# Approximate values from a learned model for materials that may not exist

| compound | space group | theory | dip reflectance [%] |
|---|---|---|---|
| CaYCuNiAs2 | R3m | ML-r²SCAN | 33.4 |
| Ca2AlGe | R3 | ML-r²SCAN | 41.3 |
| Pu2Ta9P2SeN12 | I4/mmm | ML-r²SCAN | 30.0 |
| V8Pt2Fe | C2/m | ML-r²SCAN | 57.6 |
| V2NSi | R3m | ML-r²SCAN | 46.5 |
| LaSc4Ti5 | P4/mmm | ML-r²SCAN | 49.6 |
| Ni6InTe2 | I4mm | ML-r²SCAN | 40.3 |
| Ba2Pd2CuAuIn2 | P-4m2 | ML-r²SCAN | 35.4 |
| Ti2CO | I41/amd | ML-r²SCAN | 21.1 |
| TiPd3O6 | Cmmm | ML-r²SCAN | 35.4 |
| Ac3Ni7Ge2 | Cmmm | ML-r²SCAN | 46.5 |
| BaIr2P3 | Cmcm | ML-r²SCAN | 36.2 |
| SrBaNi4Sn2 | P-6m2 | ML-r²SCAN | 42.4 |
| Cr3In | P4/mmm | ML-r²SCAN | 44.5 |
| CoRuGa | P-62m | ML-r²SCAN | 53.9 |
| SrMg4Ge2 | P42/mnm | ML-r²SCAN | 52.4 |
| SrMgSn | P-6m2 | ML-r²SCAN | 44.4 |
| CuAu12Ni3 | P4/mmm | ML-r²SCAN | 52.4 |
| SrAu2Al5 | Immm | ML-r²SCAN | 55.0 |
| SrZr2In6 | P6/mmm | ML-r²SCAN | 50.6 |
| Ti2Mo2Ni | I4/mmm | ML-r²SCAN | 54.9 |
| Ca3Rh4Sr4 | I-43m | ML-r²SCAN | 40.8 |
| CaTiNiP2 | I-4m2 | ML-r²SCAN | 36.2 |
| LaInSn3 | C2/m | ML-r²SCAN | 63.0 |
| Ti3Co2Au | P4/mmm | ML-r²SCAN | 44.5 |
| YZr8Ge4As3P2S6 | P-42m | ML-r²SCAN | 38.0 |
| HfAgGa2 | P4/mmm | ML-r²SCAN | 50.2 |
| Nb2AlPd | P4/mmm | ML-r²SCAN | 50.0 |
| Ca2GaIr2 | Immm | ML-r²SCAN | 40.5 |
| Er5SiSn2S | I4mm | ML-r²SCAN | 39.8 |
| SrLa4Au5 | P4/mmm | ML-r²SCAN | 40.1 |
| La3ScSn2C | Immm | ML-r²SCAN | 40.5 |